The numbers that follow are not calculations or measurements: all are machine-learned estimates of what the specified method would give. Some random noise has been added.

ML-predicted hybrid DFT (HSE06) total neutral-cluster binding energy for a vacancy with three Sn and one As on neighbouring lattice sites in diamond-cubic Ge (Fd-3m): 3.09 eV.
Q: What is the ML-predicted hybrid DFT (HSE06) pairing energy for neutral pair from neutral constituents (energy released on pairing) for a pair made of Sc substituting for Si and the Pt interstitial in zinc-blende SiGe (an ordered alloy)? A: 2.2 eV.
The ML-predicted hybrid DFT (HSE06) data give the binding energy Eb for neutral defects (positive = bound) for sulfur on a lattice site adjacent to an interstitial sodium atom in elemental silicon-I as 0.98 eV.
Question: For Zr on Ge's site next to interstitial Au in diamond-cubic Ge (Fd-3m), what is the pairing energy (neutral defects, energy released on pairing) in ML-predicted hybrid DFT (HSE06)? Answer: 2.27 eV.
With ML-predicted hybrid DFT (HSE06), the binding energy E_b for neutral defects (positive if bound) for a complex of ruthenium at a substitutional site and a cobalt interstitial in diamond-cubic Ge is 1.2 eV.
